Estimated by a model fitted to DFT

Pd (001) on Ta<sub>2</sub>C (01−11) (anti-CdI2 type) by ML-r2SCAN+rVV10 (remark: this method has passed no lab check, and failed one on pairs that react) -> ideal work of separation 4.32 J/m^2
Pt<sub>2</sub>Ge<sub>3</sub> (100)/6H SiC (0001)B interface by ML-r2SCAN+rVV10 (remark: this method failed a lab check: work of separation) -> ideal work of separation 3.28 J/m^2
hexagonal Co (10-10)/Ca<sub>4</sub>Bi<sub>2</sub>O (001) interface by ML-r2SCAN+rVV10 (remark: this method failed a lab check: work of separation) -> ideal work of separation 1.44 J/m^2
P63/mmc InGaO3(0001) on P63/m Si3N4(11-20) by ML-r2SCAN+rVV10 -> ideal work of separation 1.97 J/m^2
Al (110)/PtCoO<sub>2</sub> (11-20) interface by ML-r2SCAN+rVV10 -> ideal work of separation 3.28 J/m^2
CaCN<sub>2</sub> (01-12)/BaI<sub>2</sub> (001) interface by ML-r2SCAN+rVV10 -> ideal work of separation 0.45 J/m^2
Pm-3m FeCo(110) on I4/mmm Pr2O2Te(101) by ML-r2SCAN+rVV10 (remark: this method failed a lab check: work of separation) -> ideal work of separation 1.36 J/m^2
Cmcm SrSn(111) on P-62m TaN(10-10) by ML-r2SCAN+rVV10 -> ideal work of separation 2.64 J/m^2
Pt<sub>2</sub>Ge<sub>3</sub> (100)/ZrTe<sub>5</sub> (010) interface by ML-r2SCAN+rVV10 -> ideal work of separation 0.82 J/m^2
Ga (010) on ReB<sub>2</sub> (10−10) (rhenium diboride type) by ML-r2SCAN+rVV10 (remark: this method has passed no lab check, and failed one on pairs that react) -> ideal work of separation 3.13 J/m^2
P-3m1 SrMg2Bi2(10-11) on P42/mnm MgSb2O6(100) by ML-r2SCAN+rVV10 -> ideal work of separation 1.13 J/m^2
Hf (0001)/TaIr<sub>3</sub> (111) interface by ML-r2SCAN+rVV10 -> ideal work of separation 5.45 J/m^2